Machine-learning estimates:

Q: What does ML-r²SCAN give for Nd₃Ti₂Ga₄Pd₃ (P4/nmm)?
A: The bulk modulus of elasticity is 94 GPa.

Q: What does ML-r²SCAN give for YBa₂Pd₂Pt₇ (R3̄m)?
A: The bulk modulus of elasticity is 142 GPa.

Q: What does ML-r²SCAN give for YZnAl (Imma)?
A: The bulk modulus of elasticity is 80 GPa.

Q: What does ML-r²SCAN give for Lu₃Ga₄SiAs₄Se₅ (P2/m)?
A: The bulk modulus of elasticity is 44 GPa.

Q: What does ML-r²SCAN give for CoCu₃Al₄ (P4/mmm)?
A: The bulk modulus of elasticity is 146 GPa.

Task: estimate the ML-r2SCAN+rVV10 result for MgSn₅Se₆ (C2/m).
Answer: bulk modulus of elasticity 55 GPa

Q: What does ML-r2SCAN+rVV10 give for Zn₃Ga₂Te₄ (Pmm2)?
A: The bulk modulus of elasticity is 45 GPa.

Q: What does ML-r²SCAN give for SrPTe (Immm)?
A: The bulk modulus of elasticity is 35 GPa.

Q: What does ML-r²SCAN give for YLu2Zr2TiSi6 (Cmcm)?
A: The bulk modulus of elasticity is 115 GPa.

Task: estimate the ML-r2SCAN+rVV10 result for K₂Nb₃Cl₉ (C2/m).
Answer: bulk modulus of elasticity 20 GPa

Task: estimate the ML-r²SCAN result for La₄Ti₃Al₁₇Fe₃ (P4/mmm).
Answer: bulk modulus of elasticity 83 GPa

Task: estimate the ML-r²SCAN result for Mn₂Ga₂Sn (C2/m).
Answer: bulk modulus of elasticity 64 GPa